Estimates, from a fitted model

For each compound: ML-estimated band gap [electron-volts]; ML-estimated formation enthalpy [eV/at.]; ML-estimated elastic modulus [GPa]; ML-estimated volume per atom [Å³ per atom]
Br4Cs2HfI2 | 3.2 -1.8 18.1 38.5
LiCr0.01Ga0.99O2 (space group R-3m) | 4.6 -2.3 187 9.10
Cs1.92Rb0.08ZrBr6 | 3.6 -2.0 17.8 35.8
K2Nd1.84Sm0.16Ti3O10 | 3.4 -3.3 174 12.98
Ba2NdPO6 | 5.4 -3.3 142 14.83
Mg2VN3 | 2.5 -1.1 162 11.89
AgZrS2 | 1.5 -1.3 70 20.0
Sr0.04Zn2.96B2O6 | 2.6 -2.2 97 11.25
LuV0.8P0.2O4 | 3.7 -3.2 149 12.62
Tb2MgTiTe4S2 | 0.40 -1.5 59 26.3
TePS | 2.0 -0.14 22.3 27.7
Rb3Cr2P3O12 | 3.0 -2.6 99 14.01
CuBr(TaSe3)2 | 0.9 -0.70 41.3 24.1
As0.75Sb1.25Te0.4S2.6 | 1.4 -0.21 35.5 24.9
Zn0.37Cd0.63GeP2 | 1.9 -0.21 107 21.4
Al0.77Sb0.07In0.23As0.93 | 1.9 -0.49 92 24.2
K5BiF8 | 5.2 -2.8 36.6 18.87
Ta11(SnO6)5 | 2.6 -2.7 174 12.88
Li2ZrTeS6 | 1.9 -1.1 53 20.9
SrCd2P1.8As0.2 | 1.3 -0.71 88 23.9
SbBrCl8 (space group P41) | 2.4 -0.53 11.6 29.9
Re2H6PbCCs2O10 | 3.4 -1.4 26.8 14.63
Hf3Sn3Ge2Se2S11 | 1.6 -1.0 51 23.4
Bi1.9Cu0.1S3 | 1.1 -0.32 45.7 25.2
Ag0.14Cu1.86ZnSnS4 | 1.5 -0.58 76 20.2
DyFeS3 (space group Pnma) | 0.77 -1.5 100 19.06
Gd0.8Sb0.2F | 0.76 -3.1 92 18.57
BeN2 | 4.3 -0.39 240 7.96
RbIn2CuS4 | 1.8 -0.9 45.8 25.2
Gd0.97GeRbS4Tb0.03 | 3.3 -1.5 36.4 26.3
ZnSn0.4Cu2S4Ge0.6 | 1.8 -0.57 85 19.24
ZnI1.2Cl0.8O6 | 4.6 -0.52 36.3 15.10